Machine-learning estimates, not calculations

crystal	symmetry	system	theory	remark	result
2H-MoS2	P63/mmc	Cl on S's site next to Mg on Mo's site	ML-HSE06 hybrid DFT	shallow levels aren't counted	E(-1/-2) - E_VBM 0.9 eV
monoclinic hafnium(IV) oxide	-	arsenic replacing hafnium adjacent to sodium replacing hafnium	ML-estimated HSE06 hybrid DFT	shallow levels aren't counted	E(0/-2) - E_VBM 1.55 eV
tetragonal SrTiO3	I4/mcm	Ca on Ti's site next to a vacancy of Ti	ML-predicted HSE06 hybrid DFT	shallow levels aren't counted	E(-4/-6) - E_VBM 1.42 eV
hexagonal lanthanum sesquioxide	-	interstitial lithium atom adjacent to an interstitial vanadium atom	ML-estimated HSE06 hybrid DFT	shallow levels aren't counted	E(+2/+1) - E_VBM 3.96 eV
diamond-cubic germanium	-	substitutional bismuth adjacent to an interstitial vanadium atom	ML-HSE06 hybrid DFT	shallow levels aren't counted	E(+2/+1) - E_VBM 0.35 eV
diamond cubic Si	Fd-3m	Sr on Si's site next to interstitial vanadium (V, which isn't a vacancy)	ML-HSE06 hybrid DFT	shallow levels aren't counted	E(0/-1) - E_VBM 1.12 eV
CuAu-I ordered InGaAs2	P-4m2	C on As's site next to Li on Ga's site, an ordered alloy	ML-HSE06 hybrid DFT	shallow levels aren't counted	E(-1/-2) - E_VBM 0.36 eV
2H-tungsten(IV) selenide	-	carbon replacing selenium adjacent to magnesium replacing tungsten	estimated HSE06 hybrid DFT	shallow levels aren't counted	E(0/-1) - E_VBM 0.59 eV
4H-carborundum	P6_3mc	phosphorus replacing carbon adjacent to scandium replacing carbon	ML-HSE06 hybrid DFT	shallow levels aren't counted	E(+1/0) - E_VBM 1.39 eV
quartz (silicon(IV) oxide)	P3_221	aluminum replacing silicon adjacent to an interstitial nitrogen atom	ML-HSE06 hybrid DFT	shallow levels aren't counted	E(0/-1) - E_VBM 4.2 eV
HfZrO4 (hafnium zirconate)	Pc	lanthanum replacing hafnium adjacent to scandium replacing hafnium, alloy in an ordered configuration	surrogate HSE06 hybrid DFT	shallow levels aren't counted	E(0/-2) - E_VBM 1.28 eV
beta-trisilicon tetranitride	-	potassium replacing silicon adjacent to oxygen replacing nitrogen	ML-estimated HSE06 hybrid DFT	shallow levels aren't counted	E(+1/0) - E_VBM 0.66 eV
wurtzite gallium mononitride	-	fluorine replacing nitrogen adjacent to antimony replacing gallium	ML-predicted HSE06 hybrid DFT	shallow levels aren't counted	E(+2/0) - E_VBM 2.99 eV
θ-Al2O3	C2/m	As on Al's site next to Sc on Al's site	surrogate HSE06 hybrid DFT	shallow levels aren't counted	E(+1/0) - E_VBM 3.21 eV
tetragonal rutile tin(IV) oxide	-	aluminum replacing tin adjacent to phosphorus replacing tin	ML-estimated HSE06 hybrid DFT	shallow levels aren't counted	E(+1/0) - E_VBM 0.71 eV
sinoite (disilicon dinitride oxide)	-	aluminum replacing silicon adjacent to beryllium replacing silicon	surrogate HSE06 hybrid DFT	shallow levels aren't counted	E(-2/-3) - E_VBM 3.05 eV
C-type scandium sesquioxide	-	rhenium replacing scandium adjacent to zinc replacing scandium	estimated HSE06 hybrid DFT	shallow levels aren't counted	E(-1/-2) - E_VBM 5.26 eV
wurtzite zinc monoxide	-	nitrogen replacing oxygen adjacent to sulfur replacing oxygen	estimated HSE06 hybrid DFT	shallow levels aren't counted	E(0/-1) - E_VBM 1.61 eV
monoclinic zirconium(IV) oxide	-	barium replacing zirconium adjacent to gallium replacing zirconium	ML-estimated HSE06 hybrid DFT	shallow levels aren't counted	E(-1/-3) - E_VBM 2.21 eV
monoclinic gallium sesquioxide	-	carbon replacing gallium adjacent to carbon replacing oxygen	ML-estimated HSE06 hybrid DFT	shallow levels aren't counted	E(+5/+3) - E_VBM 1.77 eV
MgO	Fm-3m	N on O's site next to interstitial Cl	ML-HSE06 hybrid DFT	shallow levels aren't counted	E(+1/0) - E_VBM 1.8 eV
zinc-blende gallium monoarsenide	-	hafnium replacing gallium adjacent to an interstitial vanadium atom	surrogate HSE06 hybrid DFT	shallow levels aren't counted	E(+3/+2) - E_VBM 0.08 eV
cuprite (red copper oxide)	-	carbon replacing oxygen adjacent to zinc replacing copper	ML-HSE06 hybrid DFT	shallow levels aren't counted	E(0/-1) - E_VBM 1.33 eV
alpha-quartz germanium(IV) oxide	-	germanium divacancy	ML-predicted HSE06 hybrid DFT	shallow levels aren't counted	E(-1/-2) - E_VBM 3.48 eV